compound & space group & theory & predicted band gap [eV] \\
\hline
Rb2CdSiTe4 & C2 & ML-hybrid DFT (HSE06) & 2.2 \\